These calculated values have been blurred a little, so none is exact.

This section concerns the LaOCl/ZrSe<sub>2</sub> vdW heterojunction, whose conduction band offset E<sub>c</sub>(top layer) − E<sub>c</sub>(bottom layer) in approximate r²SCAN+rVV10 with HSE06 band edges is 3.00 eV.
Approximate r²SCAN three-dimensional migration energy for vacancy-mediated Mg diffusion on the Nb sublattice in bcc Nb (#229): 0.36 eV.
Next is Fm-3m Th(100) on Fd-3m Ge(100) (remark: this method failed a lab check: a barrier's change between two metals on one substrate), where approximate r²SCAN+rVV10 with HSE06 band edges puts the E<sub>c</sub> − E<sub>F</sub> at the interface at 0.62 eV.
Based on approximate r²SCAN, the (2-/0) charge transition level above the VBM for Sn on Hf's site next to W on Hf's site in monoclinic HfO2 (P21/c) is estimated at about 3.86 eV.
Estimated (0/+) charge transition level above the VBM for the P-Ga pair (PSi–GaSi) in alpha-quartz SiO<sub>2</sub> (approximate r²SCAN): about -0.20 eV.
[approximate r²SCAN] The [0 1 0] migration barrier for vacancy-mediated vanadium diffusion on the Ni sublattice in orthorhombic NiSi (#62) (remark: The search reached its limit of time before it had tried every likely hop, so a lower path is likelier than usual) is about 2.04 eV.
